Surrogate-model predictions.

ML-r2SCAN+rVV10 gives KCu2PBr6 in R-3 a m_e* of 0.81 m₀. ML-r2SCAN+rVV10 predicts that Na12H9Cl2F in Cmmm, no. 65 has a m_e* of 0.69 m₀. ML-r²SCAN gives SrAg2CuF6 in P21/c, no. 14 a m_e* of 18.3 m₀. ML-r²SCAN predicts that Rb3AsS4 in I-43m, no. 217 has a m_e* of 0.84 m₀. ML-r²SCAN gives K3(V2O7)2 in P21/c a m_e* of 23.8 m₀. ML-r²SCAN gives ordered Ta0.5Nb0.5IrGe in Pm, no. 6 a m_e* of 0.30 m₀. ML-r2SCAN+rVV10 gives K6MnSe4 in P63mc, no. 186 a m_e* of 0.35 m₀. ML-r²SCAN gives BiPGeO5 in C2/c, no. 15 a m_e* of 1.05 m₀. ML-r²SCAN gives MnFe2Si3Se4O18 in Pc, no. 7 a m_e* of 30 m₀. ML-r²SCAN gives AcAlN2 in P212121, no. 19 a m_e* of 0.86 m₀. ML-r²SCAN predicts that Cs2KF3 in Cmcm, no. 63 has a m_e* of 0.47 m₀. ML-r2SCAN+U predicts that BaCdFe4O8 in Imm2 has a m_e* of 12.4 m₀. ML-r2SCAN+rVV10 predicts that LiAl15As12P6 in I-4 has a m_e* of 0.63 m₀. ML-r2SCAN+rVV10 gives C12H14CdBr4Bi2 in P21/c, no. 14 a m_e* of 1.80 m₀. ML-r2SCAN, without spin-orbit coupling, over all directions gives ordered Ba2.25Sr0.75Sb2O8 in Ibam, no. 72 a m_e* of 0.39 m₀. ML-r2SCAN+rVV10 gives Na3Ag2Cl5 in P4bm, no. 100 a m_e* of 0.45 m₀. ML-r2SCAN+rVV10 predicts that Cd2SiTe2Se2 in C2, no. 5 has a m_e* of 0.197 m₀. ML-r²SCAN gives Cd2Ti7O16 in R-3, no. 148 a m_e* of 5.5 m₀. ML-r²SCAN predicts that Ag2MnF6 in P-3m1, no. 164 has a m_e* of 2.9 m₀. ML-r2SCAN+rVV10 gives CsK2Au3Sb2 in R-3m, no. 166 a m_e* of 0.245 m₀. ML-r²SCAN gives SrSO4 in I41/a a m_e* of 0.54 m₀. ML-r2SCAN+rVV10 predicts that RbPb4Br5 in P42/m, no. 84 has a m_e* of 0.42 m₀. ML-r2SCAN+rVV10 predicts that Ba3GeS5 in Pnma, no. 62 has a m_e* of 0.97 m₀. ML-r2SCAN+U predicts that Na2Gd2Ti3O10 in I4/mmm, no. 139 has a m_e* of 0.64 m₀.